Learned estimates of DFT results (not calculations).

Calculations on Nb6C5 (Ibam) with ML-r²SCAN yield a predicted band-gap energy of 0.00 eV.
With an ML model of the study of adsorption in HSE06 (starting from r2SCAN's structures), we obtain for double perovskite Ba2MoO6Zn(111) surface an E_ads of OH (HSE06) of 1.21 eV.
With ML-r²SCAN, we obtain for EuGeIn2(001) surface (Pnma) a work function φ of 3.71 eV.
Calculations on Lu4O12Zr3 (P-1) with ML-HSE yield a high-frequency dielectric constant of 4.04.
With ML-r2SCAN+rVV10, we obtain for ditantalum silicide (211) on a lanthanum oxyfluoride (100) substrate, fit 2 (remark: this method failed a lab check) a work of separation per unit area of 1.40 J m-2.
With ML-r2SCAN+rVV10, we obtain for α-W(110) on a Sr2PdO3(001) substrate, fit 2 (remark: this method failed a lab check) a work of separation per unit area of 1.58 J m-2.
Calculations on the amorphous Mg0.7Si0.3O0.95N0.24/indium arsenide insulator-semiconductor interface with ML-r2SCAN with hybrid band edges (remark: a learned potential made the glass; this method failed a lab check) yield an electron barrier from the semiconductor into the insulator of 3.24 eV.
Calculations on Sr(111) on MgWO4(010) (wolframite structure) with ML-r2SCAN+rVV10 (remark: this method failed a lab check) yield an interface separation energy of 1.15 J m-2.
With ML-HSE06 with spin–orbit coupling, we obtain for the junction between germanium and In0.375Ga0.625P on a (110) GaAs substrate (remark: this method failed a lab check) a hole barrier from the first layer into the second layer of 0.99 eV.
With ML-r2SCAN+rVV10, we obtain for non-crystalline Li19Si9Te72 (remark: a learned potential made the glass) a Young's modulus of 22.1 GPa.
With ML-r²SCAN, we obtain for C3NNb2ScTi (R3m) a shear modulus G of 196 GPa.
Calculations on RbPF6 (R-3) with ML-r²SCAN yield a hole effective mass m_p* of 22.0 mₑ.
Calculations on mullite-type Mn2O5Pr(100) surface (from the bulk band edges) with ML-r2SCAN+U (remark: 4f levels left out) yield a valence band maximum below the vacuum level of 5.22 eV.
Calculations on lithium vacancy (V_{Li}) diffusion in Li2O6SbTa (R3) (ion charge: 1, path: the easiest) with ML-HSE06 on a learned potential's paths yield a migration energy of 1.40 eV.
With ML-r²SCAN, we obtain for GaMg5Sn4 (R32) an E_form of -0.04 eV/atom.
Calculations on InIrO6Sr2(120) surface (C2/m) (from the bulk band edges) with ML-HSE yield a valence band maximum below the vacuum level of 5.90 eV.
Calculations on a lithium-on-magnesium substitution in α-magnesium sulphate (defect formation energy minimized over growth conditions) with ML-r2SCAN with HSE06 band edges (remark: further charges may be stable) yield a ΔH_f (E_F = E_VBM + E_g/2) of -0.98 eV.
Calculations on Si2SrZr2 (Cc) with ML-r²SCAN yield a resistivity ρ at 300 K of 98 micro-ohm cm.
Calculations on interstitial F in SrPbF6 (R-3) (in the growth that favours it most) with ML-r2SCAN with HSE06 band edges (remark: further charges may be stable) yield a ΔH_f (E_F = E_VBM + E_g/2) of 1.28 eV.
With ML-r²SCAN, we obtain for non-crystalline Fe51Hf14N35 (remark: a learned potential made the glass; the modulus is about 15% above a fully relaxed glass's) a Young's modulus of 151 GPa.
Calculations on hafnium germanate (001) on a magnesium oxide (100) substrate with ML-r2SCAN+rVV10 (remark: this method failed a lab check) yield a work of separation per unit area of 1.06 J m-2.
Calculations on AuNi3Rh4Y8 (P21/m) with ML-r²SCAN yield a plasma energy ħω_p of 3.10 eV.
With ML-r²SCAN, we obtain for Ca2Ga8Y (Immm) a predicted band-gap energy of 0.00 eV.
Calculations on manganese aluminum(101) surface (Pmma) with ML-r²SCAN yield a work function φ of 4.33 eV.
With ML-r2SCAN+rVV10, we obtain for the osmium(0001)–1L zirconium diselenide interface a work of separation without relaxation of 1.47 J m-2.
With an ML model of a dielectric-dependent hybrid with spin–orbit coupling, we obtain for the junction between calcium zirconate and lead zirconate on a (001) AgTaO3 substrate (remark: this method failed a lab check) an electron barrier from the first layer into the second layer of -1.63 eV.
With ML-r2SCAN with HSE06 band edges, we obtain for TiCu on an aluminum arsenide (001) substrate (remark: this method failed a lab check) a Φ_Bn of 0.73 eV.
With ML-HSE, we obtain for AgAuSb4 (P21/c) a predicted band-gap energy of 0.00 eV.
Calculations on vanadium aluminum carbide (0001) on a dysprosium oxide (110) substrate with ML-r2SCAN+rVV10 (remark: this method failed a lab check) yield a work of separation per unit area of 1.73 J m-2.
With ML-r2SCAN+rVV10, we obtain for amorphous Si76Co19O5 at 2.517 g/cm³ (remark: a learned potential made the glass) a formation energy E_f of -0.09 eV/atom.
Calculations on Ir2Ta2V(10-11) surface (R-3m) with ML-r²SCAN yield a work function φ of 4.11 eV.
With ML-r2SCAN+rVV10 with HSE06 band edges, we obtain for the HfGeTe4(010)/yttrium orthoaluminate (001) heterojunction, fit 2 a hole barrier from the film into the substrate of 2.96 eV.